Estimated by a model fitted to DFT

We ran estimated HSE06 on a nearest-neighbor pair of a K_i interstitial and a Re atom occupying a Si site in β-Si3N4 (remark: shallow levels aren't counted) and found that its +2/+1 ionization level above the VBM is 2.11 eV. We ran surrogate HSE06 on yttrium on the boron site paired with zirconium on the boron site in cubic BN (remark: shallow levels aren't counted) and found that its +1/0 level relative to the VBM is 4.47 eV. When a Re atom occupying a Hf site next to interstitial Be in monoclinic HfO2 is calculated with ML-predicted HSE06 (remark: shallow levels aren't counted), the +2/+1 thermodynamic level (from VBM) is 4.05 eV. When the F_As-O_As pair in zinc-blende GaAs is calculated with ML-HSE06 (remark: shallow levels aren't counted), the (+3/+1) level measured from the valence band maximum is 0.28 eV. We ran surrogate HSE06 on Li replacing a Hf atom paired with an Y_Hf substitution in Hf0.5Zr0.5O2 in hafnia's polar orthorhombic form, with Hf and Zr in alternate (001) planes (remark: shallow levels aren't counted) and found that its E(-1/-2) − E_VBM is 1.44 eV. We ran ML-HSE06 on a nearest-neighbor pair of antimony replacing a silicon atom and sulfur substituting for oxygen in HfSiO4 in I41/amd (remark: shallow levels aren't counted) and found that its energy of the +3/+1 transition above the valence band top is 1.19 eV. When an extra, interstitial K atom beside a Fe interstitial in rutile TiO2 is calculated with estimated HSE06 (remark: shallow levels aren't counted), the energy of the +4/+3 transition above the valence band top is 1.01 eV. We ran ML-HSE06 on a complex of Nb on the C site and interstitial Fe in diamond (remark: shallow levels aren't counted) and found that its E(-1/-2) − E_VBM is 5.17 eV. We ran ML-HSE06 on the 1NN complex of the Li_Ga substitutional defect with one O atom in an interstitial position in beta-Ga2O3 (remark: shallow levels aren't counted) and found that its location of ε(-2/-4) above the valence band edge is 4.1 eV. We ran ML-estimated HSE06 on the N_Si substitutional defect in the first coordination shell of the Pd-on-Si substitution in diamond cubic Si (remark: shallow levels aren't counted) and found that its +1/0 ionization level above the VBM is 0.42 eV. When C at a S site paired with a Zn atom occupying a Mo site in bulk 2H-MoS2 is calculated with surrogate HSE06 (remark: shallow levels aren't counted), the ε(-2/-3) − E_V is 1.32 eV. We ran ML-predicted HSE06 on an extra F atom between lattice sites paired with the S_O substitutional defect at nearest-neighbour distance in alpha-quartz SiO2 (remark: shallow levels aren't counted) and found that its transition level above valence band (0/-1) is 3.44 eV.